Source of all values: a machine-learned model estimating the named method's output, not calculations or measurements. Some random noise has been added.

Going by ML-r²SCAN+rVV10, the work of separation after relaxation for In(101) in contact with 4H-structured SiC(11-20) across an interface containing Zr at an areal density of 3.7 nm^-2 (remark: this method failed its lab check) should be 2.2 J m⁻².
Here the binding energy (positive if they attract) (between neutral defects) for the chromium–tantalum complex (Cr(Sn)–Ta(Sn)) in α-stannous oxide (P4/nmm, no. 129) is given by ML-HSE as 0.25 eV.
For a system consisting of a vacancy–Pd defect pair (V_{O}–Pdᵢ) in monoclinic zirconia, the ML-HSE E_bind for neutral pair from neutral constituents (energy cost of separating the pair) is 2.87 eV.
ML-r²SCAN best-site segregation energy for Ru at an interstitial site at the plane of contact between LaB$_6$ and Si(111) (remark: an idealized interface): -1.56 eV.
